Surrogate-model predictions

formula	space group	case	theory	remark	result
HfO2	Pca21	I on O's site next to interstitial Co	ML-hybrid DFT (HSE06)	-	association energy (positive means attraction) for neutral pair from neutral constituents 0.96 eV
4H-SiC	-	(Si_i–Cu_i) defect complex	ML-predicted hybrid DFT (HSE06)	shallow levels aren't counted	(0/-1) defect level above the top of the valence band 2.44 eV